Estimated by a model fitted to DFT

At the ML-predicted r2SCAN+rVV10 level, Nb<sub>5</sub>Se<sub>4</sub>(100)/GaAs(110) (remark: this method failed a lab check: work of separation) shows a separation work of 0.4 J/m².